Surrogate-model predictions for materials that may not exist (not simulated directly):

1. GaAs1−xSbx (x = 0.9375)/In0.75Al0.25As0.75Sb0.25 interface on a (001) InAs0.625P0.375 substrate: ML-HSE06+SOC (remark: this method failed a lab check) conduction band step from GaAs0.0625Sb0.9375 to In0.75Al0.25As0.75Sb0.25 -0.52 eV
2. As25Se42S33 glass: an ML model of a learned potential density ρ 3.52 g/cc
3. Hf1 Ir2 O1 V3 [Fd-3m, #227]: ML-DFT-r2SCAN K0 240 GPa
4. Mo1 N2 [P63/mmc, #194], Si on the N site: ML-DD-RSH-CAM (remark: further charges may be stable) E(0/−1) - E_VBM 0.17 eV
5. Mn1 O8 Pd3 [R-3m, #166], calculated at 300 K: ML-r2SCAN+rVV10 phonon thermal conductivity of the isotopically pure crystal 75 W m⁻¹ K⁻¹
6. B1 Bi1 La4 Ni2 O12 [Pm-3m, #221], calculated at 300 K: ML-r2SCAN+U phonon thermal conductivity of the isotopically pure crystal 2.57 W m⁻¹ K⁻¹
7. Ni1 O6 Sr2 Te1 [I4/m, #87]: ML-r2SCAN+U and HSE06 εs 14.2
8. Fr2H2Te [C2/c]: ML-r2SCAN+rVV10 average electron effective mass 0.46 m_e
9. 53.6SiO2·37.2SrO·9.3Al2O3 glass: ML-r2SCAN+rVV10 (remark: a learned potential made the glass) Young's modulus of elasticity 67 GPa
10. ordered Hg0.25Zn0.75O [Pmn21, #31]: ML-GW (G0W0@HSE06) estimated VBM–CBM gap 1.68 eV
11. CsK14Mn8F45 [Imm2]: ML-r2SCAN+U (remark: without LO-TO splitting) top zone-centre optical mode 690 cm^-1
12. Sr6CdZr(BO3)6 [R-3]: ML-DFT-r2SCAN formation energy -2.99 eV/atom
13. Cd3 S2 Se8 Si7 [R-3, #148], (01-18) surface: ML-r2SCAN+rVV10 specific surface energy 0.48 J/m2
14. a-Lu0.9Y0.1O1.5 deposited on GaN: ML-r2SCAN with hybrid band edges (remark: a learned potential made the glass; this method failed a lab check) conduction band offset (CBO, Lu0.9Y0.1O1.5 relative to GaN) 1.28 eV
15. SrO(100) with a HfC(100) overlayer: ML-r2SCAN+rVV10 with HSE06 band edges (remark: this method failed a lab check) n-type SBH 1.97 eV
16. Sr5In2As6 [Pbam]: ML-r2SCAN+rVV10 isotopically pure average lattice thermal conductivity at 300 K (r2SCAN, BTE) 2.19 W m⁻¹ K⁻¹
17. ZrAl3/O-terminated diamond(110) stack: ML-r2SCAN with HSE06 band edges (remark: this method failed a lab check) n-type SBH 3.02 eV
18. PbGeS2 [Pmc21]: ML-r2SCAN+rVV10 hole effective mass 0.52 m_e
19. Ag16BiGa8In7Te32 [I-4]: ML-r2SCAN+rVV10 formation energy -0.30 eV/atom
20. (SiO2)0.57(TiO2)0.43 glass: ML-r2SCAN+rVV10 (remark: a learned potential made the glass) formation energy E_f -3.07 eV/atom
21. F2 Ra2 Te1 [I4/mmm, #139]: ML-r2SCAN and r2SCAN+rVV10 εs 11.0
22. Re(0001)/ilmenite-structured MgTiO3(0001) interface: ML-r2SCAN+rVV10 with HSE06 band edges n-type SBH 1.21 eV
23. In5 Ir1 Zr1 [P4/mmm, #123]: ML-DFT-r2SCAN plasma frequency ωp 4.80 eV
24. Bi1 Nb1 Sb1 Ti1 Zr3 [I4/mmm, #139]: ML-DFT-PBEsol K0 117 GPa